Estimates for ideal, clean interfaces

Compound, Theory, Remark, Work of separation [J/m^2]
YbHg(110)/TiAlN2(001) [rock salt (100)], surrogate r²SCAN+rVV10, -, 1.7
O-terminated PtCoO2(0001) with a Co(0001) overlayer, surrogate r²SCAN+rVV10, "this method has passed no lab check, and failed one on pairs that react", 3.4
Rb2O(110)/AlAs(110), surrogate r²SCAN+rVV10, -, 1.2
ReB2(11−20) with a Sc(0001) overlayer, surrogate r²SCAN+rVV10, "this method has passed no lab check, and failed one on pairs that react", 4.7
NbBO4(110)/AgI(111)B, surrogate r²SCAN+rVV10, -, 0.2
P-3m1 Ag2F(01-11) on P-4m2 InGaSb2(100) [zincblende (110)], surrogate r²SCAN+rVV10, this method failed a lab check: work of separation, 1.2
W2C(101) with a Hf(0001) overlayer, surrogate r²SCAN+rVV10, "this method has passed no lab check, and failed one on pairs that react", 4.8
TmIn3(111)/PbTe(100), surrogate r²SCAN+rVV10, this method failed a lab check: work of separation, 0.8
VTc(100)/InSb(100), surrogate r²SCAN+rVV10, this method failed a lab check: work of separation, 3
Pnma Ca2Si(001) on Pnma BaCl2(001), surrogate r²SCAN+rVV10, -, 1
LaCuOS(001)/InP(110), surrogate r²SCAN+rVV10, -, 1.1
Sb2Te3(0001)/CaMg2As2(0001), surrogate r²SCAN+rVV10, -, 0.5
Mg(0001)/HoS(100), surrogate r²SCAN+rVV10, -, 0.9
Cu2GeS3(010)/Ca2Ta2O7(110), surrogate r²SCAN+rVV10, -, 0.8
CdGeAs2(110)/FeSi(100), surrogate r²SCAN+rVV10, -, 1.9
Fm-3m Al(111) on P-3m1 ZrTe2(0001), surrogate r²SCAN+rVV10, -, 0.6
Sn-terminated Zr2SnC(0001) with a Li(110) overlayer, surrogate r²SCAN+rVV10, "this method has passed no lab check, and failed one on pairs that react", 2.3
Co2MnAl(111)/Co2MnSi(111), surrogate r²SCAN+rVV10, -, 6.3
bcc W(100)/Hf2Ge(101), surrogate r²SCAN+rVV10, -, 5
Nb2B3(010)/CrGeTe3(0001), surrogate r²SCAN+rVV10, this method failed a lab check: work of separation, 2
HoTl(110)/MgH2(110), surrogate r²SCAN+rVV10, this method failed a lab check: work of separation, 1.1
Ti(0001)/Ba3SiO5(110), surrogate r²SCAN+rVV10, this method failed a lab check: work of separation, 2
P42/n Nb3Si(110) on Fm-3m Au(110), surrogate r²SCAN+rVV10, -, 3.8
Ta2Si(101) with a Cd(0001) overlayer, surrogate r²SCAN+rVV10, "this method has passed no lab check, and failed one on pairs that react", 2.1